{"formula": "Pb(110)–GeS monolayer interface", "xc": "ML-r2SCAN+rVV10", "unrelaxed work of separation [J/m²]": 0.48}